Learned estimates of DFT results for materials that may not exist (not simulated directly):

When the Pd5La2Si2(103) surface (#123) is calculated with ML-r2SCAN meta-GGA, the surface energy is 1.21 J/m².